Co₆NiAs₄ [No. 187] / ML-r2SCAN meta-GGA / elastic stiffness C44 63.6 GPa
CdZnCo₂F₈ [No. 2] / ML-r2SCAN+U / elastic stiffness C44 30.2 GPa
Ni₄PdAl₅ [No. 123] / ML-r2SCAN meta-GGA / elastic stiffness C44 122.5 GPa
Sr₂NdInCu₅Ir [No. 162] / ML-r2SCAN meta-GGA / elastic stiffness C44 15.8 GPa
HfZr₇Sn₄C₄ [No. 160] / ML-r2SCAN meta-GGA / elastic stiffness C44 91.3 GPa
Ba4PtSi3 [Pmm2] / ML-r2SCAN meta-GGA / elastic stiffness C44 13.3 GPa
SrZnPoO₅ [No. 8] / ML-r2SCAN meta-GGA / elastic stiffness C44 37.7 GPa
ScZr₂SeB [No. 123] / ML-r2SCAN meta-GGA / elastic stiffness C44 64.1 GPa
Zn₃Ir₂ [No. 166] / ML-r2SCAN meta-GGA / elastic stiffness C44 54.0 GPa
Cs₃Lu₂Cl₉ [No. 167] / ML-r2SCAN+rVV10 / elastic stiffness C44 9.8 GPa
InCr₇B₃ [No. 141] / ML-r2SCAN meta-GGA / elastic stiffness C44 131.9 GPa
Ca₄Al₈Zn₄IrPt₂ [No. 25] / ML-r2SCAN meta-GGA / elastic stiffness C44 43.6 GPa
V₄Mo₂Ru₃ [No. 164] / ML-r2SCAN meta-GGA / elastic stiffness C44 111.6 GPa
Ca2Sn3O8 [C2/m] / ML-r2SCAN+U / elastic stiffness C44 68.3 GPa
VSi₁₀N₂H₈F₃ [No. 23] / ML-r2SCAN+rVV10 and HSE06 / elastic stiffness C44 15.0 GPa
TaMnCoIr [Pmmm] / ML-r2SCAN meta-GGA / elastic stiffness C44 124.3 GPa
PrIr₄Fe [No. 191] / ML-r2SCAN meta-GGA / elastic stiffness C44 75.6 GPa
CaInSn [No. 63] / ML-r2SCAN meta-GGA / elastic stiffness C44 21.7 GPa
HfCo₆Bi₄ [No. 187] / ML-r2SCAN meta-GGA / elastic stiffness C44 26.5 GPa
Ba₁₄Ca₄₅Al₂Ge₇As₇ [No. 166] / ML-r2SCAN meta-GGA / elastic stiffness C44 13.2 GPa
La2Y4Mg5Ge [Cmmm] / ML-r2SCAN meta-GGA / elastic stiffness C44 33.5 GPa
PdPtBi2 [P-3m1] / ML-r2SCAN meta-GGA / elastic stiffness C44 33.2 GPa
CdTaAsO₆ [No. 163] / ML-r2SCAN meta-GGA / elastic stiffness C44 41.1 GPa
Ge3YPd2 [P3m1] / ML-r2SCAN+rVV10 / elastic stiffness C44 31.4 GPa